Machine-learning estimates, not calculations

We ran ML-predicted r2SCAN+rVV10 on Fm-3m Na2O(110) on Fm-3m LiF(100) and found that its interfacial work of separation is 0.57 J m⁻².